Surrogate-model predictions

## Ni(111) bonded to WC-terminated W$_2$C(110)
ML-predicted r²SCAN+rVV10 results
remark: this method has passed no lab check, and failed one on pairs that react
work of separation: 4.15 J/m²

## tetragonal Pd$_4$S(100) on cubic Ta(110)
ML-predicted r²SCAN+rVV10 results
work of separation: 4.83 J/m²

## cubic TaC(100) on trigonal Zr$_5$Te$_6$(11$\bar{2}$0)
ML-predicted r²SCAN+rVV10 results
work of separation: 1.7 J/m²

## rhombohedral RbSmS$_2$(0001) on cubic GaSb(111)B
ML-predicted r²SCAN+rVV10 results
work of separation: 0.57 J/m²

## trigonal Sc$_2$C(10$\bar{1}$0) on tetragonal FePt(101)
ML-predicted r²SCAN+rVV10 results
work of separation: 2.3 J/m²

## cubic Pd(111) on tetragonal Ba$_2$HfS$_4$(110)
ML-predicted r²SCAN+rVV10 results
remark: this method failed a lab check: work of separation
work of separation: 1.69 J/m²

## hexagonal Ta$_2$GaC(0001) on cubic SrPd$_2$(111)
ML-predicted r²SCAN+rVV10 results
work of separation: 2.79 J/m²

## rhombohedral PrAlO$_3$(11$\bar{2}$0) on cubic K$_3$OI(110)
ML-predicted r²SCAN+rVV10 results
work of separation: 0.36 J/m²

## orthorhombic Ca$_3$GeO(121) on cubic CeO$_2$(111)
ML-predicted r²SCAN+rVV10 results
work of separation: 1.4 J/m²

## hexagonal YCu$_5$(10$\bar{1}$0) on tetragonal Ca$_3$BN$_3$(110)
ML-predicted r²SCAN+rVV10 results
remark: this method failed a lab check: work of separation
work of separation: 1.79 J/m²

## Fm-3m Rb2O(110) on P-4m2 Ga2AsP(112) [zincblende (110)]
ML-predicted r²SCAN+rVV10 results
work of separation: 0.59 J/m²

## tetragonal PaAs$_2$(001) on rhombohedral Zr$_3$O(0001)
ML-predicted r²SCAN+rVV10 results
work of separation: 3.22 J/m²

## cubic Cu(111) on triclinic Te$_3$SeO$_8$(001)
ML-predicted r²SCAN+rVV10 results
remark: this method failed a lab check: work of separation
work of separation: 0.45 J/m²

## orthorhombic Sr$_2$Sn(100) on cubic Cs$_2$ZrCl$_6$(100)
ML-predicted r²SCAN+rVV10 results
work of separation: 0.27 J/m²

## TiN(001) bonded to Li$_3$PO$_4$(110)
ML-predicted r²SCAN+rVV10 results
remark: this method failed a lab check: a work of adhesion's change between two substrates
work of separation: 0.8 J/m²

## orthorhombic BaTiO$_3$(010) on cubic AgBr(100)
ML-predicted r²SCAN+rVV10 results
work of separation: 0.56 J/m²

## hexagonal C(0001) on hexagonal WS$_2$(0001)
ML-predicted r²SCAN+rVV10 results
remark: this method failed a lab check: work of separation
work of separation: 0.36 J/m²

## trigonal HfTe$_2$(0001) on cubic YIr$_2$(111)
ML-predicted r²SCAN+rVV10 results
work of separation: 1.71 J/m²

## orthorhombic Ir$_2$Si(100) on cubic YMg(110)
ML-predicted r²SCAN+rVV10 results
work of separation: 4.31 J/m²

## tetragonal TaAs(103) on orthorhombic Pd$_3$Te$_2$(021)
ML-predicted r²SCAN+rVV10 results
work of separation: 1.87 J/m²

## cubic ZnTe(110) on orthorhombic GdAlO$_3$(100)
ML-predicted r²SCAN+rVV10 results
work of separation: 0.4 J/m²

## orthorhombic Ru$_2$Si(001) on rhombohedral LaAlO$_3$(01$\bar{1}$2)
ML-predicted r²SCAN+rVV10 results
remark: this method failed a lab check: work of separation
work of separation: 1.45 J/m²

## monoclinic Co$_2$Al$_9$(101) on rhombohedral Y$_2$C(0001)
ML-predicted r²SCAN+rVV10 results
work of separation: 2.57 J/m²

## orthorhombic LaRhO$_3$(001) on tetragonal SnO(001)
ML-predicted r²SCAN+rVV10 results
work of separation: 1.11 J/m²

## rhombohedral Ni$_3$Se$_2$(10$\bar{1}$1) on hexagonal YCuO$_2$(11$\bar{2}$2)
ML-predicted r²SCAN+rVV10 results
remark: this method failed a lab check: work of separation
work of separation: 0.85 J/m²

## cubic TiRe(110) on orthorhombic Cu$_2$GeTe$_3$(121)
ML-predicted r²SCAN+rVV10 results
work of separation: 2.67 J/m²

## Al$_3$Sc(111) bonded to SrSnO$_3$(001)
ML-predicted r²SCAN+rVV10 results
remark: this method failed a lab check: a work of adhesion's change between two substrates
work of separation: 3.09 J/m²

## orthorhombic BaAg$_2$(011) on tetragonal NbTe$_4$(100)
ML-predicted r²SCAN+rVV10 results
work of separation: 1.15 J/m²

## R-3m MoB2(10-11) on P-3m1 La2O3(01-11)
ML-predicted r²SCAN+rVV10 results
remark: this method failed a lab check: work of separation
work of separation: 1.45 J/m²

## tetragonal MnPt(101) on cubic BaSe(100)
ML-predicted r²SCAN+rVV10 results
remark: this method failed a lab check: work of separation
work of separation: 1.07 J/m²

## tetragonal HfH$_2$(101) on trigonal BaMg$_2$As$_2$(10$\bar{1}$1)
ML-predicted r²SCAN+rVV10 results
remark: this method failed a lab check: work of separation
work of separation: 0.79 J/m²

## tetragonal Sr$_2$Nb$_5$O$_9$(001) on cubic Pt(111)
ML-predicted r²SCAN+rVV10 results
work of separation: 2.48 J/m²